Compound  Space group  System  Theory  CO adsorption energy (HSE06+D4) [eV]
FeInV₂O₈  Pnnm, no. 58  (103) facet  an ML model of the study of adsorption in HSE06+D4 (starting from r2SCAN's structures)  -0.47